formula; theory; remark; result
AlSb/AlxGa1−xAs (x = 0.6875) heterojunction, coherently strained to (001)-oriented InP; ML-HSE06 with spin–orbit coupling; this method failed a lab check; VBO (AlSb relative to Al0.6875Ga0.3125As) 0.67 eV
GaAs1−xPx (x = 0.125)/CdxMg1−xS (x = 0.125) heterojunction, coherently strained to (001)-oriented ZnS0.9375Se0.0625; ML-HSE06 with spin–orbit coupling; this method failed a lab check; VBO (GaAs0.875P0.125 relative to Cd0.125Mg0.875S) 2.38 eV
AlxGa1−xAs (x = 0.375)/Al0.75Ga0.25As0.375Sb0.625 heterojunction, coherently strained to (001)-oriented InP; ML-HSE06 with spin–orbit coupling; this method failed a lab check; VBO (Al0.375Ga0.625As relative to Al0.75Ga0.25As0.375Sb0.625) -0.26 eV
InxGa1−xAs (x = 0.875)/InxGa1−xAs (x = 0.25) heterojunction, coherently strained to (110)-oriented InAs; ML-HSE06 with spin–orbit coupling; this method failed a lab check; VBO (In0.875Ga0.125As relative to In0.25Ga0.75As) -0.19 eV
In0.625Al0.375As0.4375P0.5625/Si1−xGex (x = 0.5) heterojunction, coherently strained to (001)-oriented Si; ML-HSE06 with spin–orbit coupling; this method failed a lab check; VBO (In0.625Al0.375As0.4375P0.5625 relative to Si0.5Ge0.5) -0.32 eV
In0.5Al0.1875Ga0.3125As/Hg0.4375Cd0.5Mg0.0625Se heterojunction, coherently strained to (001)-oriented GaAs; ML-HSE06 with spin–orbit coupling; this method failed a lab check; VBO (In0.5Al0.1875Ga0.3125As relative to Hg0.4375Cd0.5Mg0.0625Se) 0.34 eV
In0.125Al0.875As0.375P0.625/Al0.625Ga0.375As0.8125P0.1875 heterojunction, coherently strained to (001)-oriented GaAs; ML-HSE06 with spin–orbit coupling; this method failed a lab check; VBO (In0.125Al0.875As0.375P0.625 relative to Al0.625Ga0.375As0.8125P0.1875) -0.31 eV
AlAs1−xPx (x = 0.1875)/Zn0.375Cd0.0625Mg0.5625S0.4375Se0.5625 heterojunction, coherently strained to (110)-oriented Al0.9375Ga0.0625P; ML-HSE06 with spin–orbit coupling; this method failed a lab check; VBO (AlAs0.8125P0.1875 relative to Zn0.375Cd0.0625Mg0.5625S0.4375Se0.5625) 1.17 eV
Ge/In0.1875Ga0.8125As0.6875Sb0.3125 heterojunction, coherently strained to (001)-oriented InP; ML-HSE06 with spin–orbit coupling; this method failed a lab check; VBO (Ge relative to In0.1875Ga0.8125As0.6875Sb0.3125) 0.37 eV
In0.0625Ga0.9375As0.6875Sb0.3125/ZnS0.25Te0.75 on InP(001); ML-HSE06 with spin–orbit coupling; this method failed a lab check; VBO (In0.0625Ga0.9375As0.6875Sb0.3125 relative to ZnS0.25Te0.75) 0.52 eV
InAs1−xPx (x = 0.5625)/InxGa1−xAs (x = 0.6875) heterojunction, coherently strained to (110)-oriented InP; ML-HSE06 with spin–orbit coupling; this method failed a lab check; VBO (InAs0.4375P0.5625 relative to In0.6875Ga0.3125As) -0.21 eV
InAs/MgSe1−xTex (x = 0.1875) heterojunction, coherently strained to (001)-oriented InP; ML-HSE06 with spin–orbit coupling; this method failed a lab check; VBO (InAs relative to MgSe0.8125Te0.1875) 1.34 eV
Al0.8125Ga0.1875As0.0625Sb0.9375/GaSb heterojunction, coherently strained to (110)-oriented GaSb; ML-HSE06 with spin–orbit coupling; this method failed a lab check; VBO (Al0.8125Ga0.1875As0.0625Sb0.9375 relative to GaSb) -0.40 eV
InAs/Cd0.125Mg0.875S0.625Se0.375 heterojunction, coherently strained to (001)-oriented InP; ML-HSE06 with spin–orbit coupling; this method failed a lab check; VBO (InAs relative to Cd0.125Mg0.875S0.625Se0.375) 1.95 eV
In0.3125Al0.4375Ga0.25N/GaN heterojunction, coherently strained to (0001)-oriented AlN; ML-HSE06 with spin–orbit coupling; this method failed a lab check; VBO (In0.3125Al0.4375Ga0.25N relative to GaN) 0.16 eV
MgxZn1−xO (x = 0.375)/InxAl1−xN (x = 0.25) heterojunction, coherently strained to (0001)-oriented In0.3125Ga0.6875N; ML-HSE06 with spin–orbit coupling; this method failed a lab check; VBO (Mg0.375Zn0.625O relative to In0.25Al0.75N) -0.06 eV
AlAs/In0.0625Al0.9375As0.125P0.875 heterojunction, coherently strained to (001)-oriented GaP; ML-HSE06 with spin–orbit coupling; this method failed a lab check; VBO (AlAs relative to In0.0625Al0.9375As0.125P0.875) 0.53 eV
InxAl1−xP (x = 0.5625)/AlAs heterojunction, coherently strained to (110)-oriented Ge; ML-HSE06 with spin–orbit coupling; this method failed a lab check; VBO (In0.5625Al0.4375P relative to AlAs) -0.13 eV
In0.8125Ga0.1875As0.6875Sb0.3125/In0.3125Ga0.6875As0.5625Sb0.4375 heterojunction, coherently strained to (110)-oriented InAs; ML-HSE06 with spin–orbit coupling; this method failed a lab check; VBO (In0.8125Ga0.1875As0.6875Sb0.3125 relative to In0.3125Ga0.6875As0.5625Sb0.4375) -0.07 eV
Zn0.625Cd0.375S0.5Se0.5/ZnS0.125Se0.875 on Zn0.75Cd0.25Se(001); ML-HSE06 with spin–orbit coupling; this method failed a lab check; VBO (Zn0.625Cd0.375S0.5Se0.5 relative to ZnS0.125Se0.875) -0.25 eV
In0.25Ga0.75As0.1875Sb0.8125/In0.125Al0.75Ga0.125As0.875P0.125 on GaAs(001); ML-HSE06 with spin–orbit coupling; this method failed a lab check; VBO (In0.25Ga0.75As0.1875Sb0.8125 relative to In0.125Al0.75Ga0.125As0.875P0.125) 1.53 eV
Ge1−xSnx (x = 0.0625)/Si heterojunction, coherently strained to (001)-oriented Si0.59375Ge0.40625; ML-HSE06 with spin–orbit coupling; this method failed a lab check; VBO (Ge0.9375Sn0.0625 relative to Si) 0.99 eV
CdxMg1−xSe (x = 0.4375)/InxAl1−xAs (x = 0.625) heterojunction, coherently strained to (001)-oriented Al0.5Ga0.5As0.25Sb0.75; ML-HSE06 with spin–orbit coupling; this method failed a lab check; VBO (Cd0.4375Mg0.5625Se relative to In0.625Al0.375As) -1.20 eV
InxAl1−xAs (x = 0.1875)/Al0.6875Ga0.3125As0.75Sb0.25 heterojunction, coherently strained to (110)-oriented InAs; ML-HSE06 with spin–orbit coupling; this method failed a lab check; VBO (In0.1875Al0.8125As relative to Al0.6875Ga0.3125As0.75Sb0.25) -0.29 eV
InxGa1−xAs (x = 0.3125)/HgxZn1−xSe (x = 0.0625) heterojunction, coherently strained to (001)-oriented GaAs; ML-HSE06 with spin–orbit coupling; this method failed a lab check; VBO (In0.3125Ga0.6875As relative to Hg0.0625Zn0.9375Se) 0.91 eV
AlAs/In0.5Al0.5As0.9375Sb0.0625 heterojunction, coherently strained to (001)-oriented GaAs; ML-HSE06 with spin–orbit coupling; this method failed a lab check; VBO (AlAs relative to In0.5Al0.5As0.9375Sb0.0625) -0.59 eV
GaAs1−xPx (x = 0.6875)/In0.125Ga0.875As0.4375P0.5625 heterojunction, coherently strained to (110)-oriented Ge; ML-HSE06 with spin–orbit coupling; this method failed a lab check; VBO (GaAs0.3125P0.6875 relative to In0.125Ga0.875As0.4375P0.5625) -0.02 eV
Al0.1875Ga0.8125N/Mg0.375Cd0.0625Zn0.5625O on GaN(10−10); ML-HSE06 with spin–orbit coupling; this method failed a lab check; VBO (Al0.1875Ga0.8125N relative to Mg0.375Cd0.0625Zn0.5625O) 0.17 eV
In0.25Al0.1875Ga0.5625As/AlAs0.875P0.125 on In0.125Ga0.875As(001); ML-HSE06 with spin–orbit coupling; this method failed a lab check; VBO (In0.25Al0.1875Ga0.5625As relative to AlAs0.875P0.125) 0.53 eV
Zn0.625Cd0.375S/InP on GaAs(001); ML-HSE06 with spin–orbit coupling; this method failed a lab check; VBO (Zn0.625Cd0.375S relative to InP) -1.09 eV
AlP1−xSbx (x = 0.1875)/Al0.5Ga0.5As0.6875P0.3125 heterojunction, coherently strained to (110)-oriented GaAs; ML-HSE06 with spin–orbit coupling; this method failed a lab check; VBO (AlP0.8125Sb0.1875 relative to Al0.5Ga0.5As0.6875P0.3125) -0.07 eV
ZnS/In0.125Al0.875As on GaAs(001); ML-HSE06 with spin–orbit coupling; this method failed a lab check; VBO (ZnS relative to In0.125Al0.875As) -1.05 eV